Learned estimates of DFT results (not calculations):

* amorphous Te51Pb30Co19 oxide: ML-r2SCAN with HSE06's shift (remark: a learned potential made the glass; this method failed a lab check) estimated Tauc optical gap 3.44 eV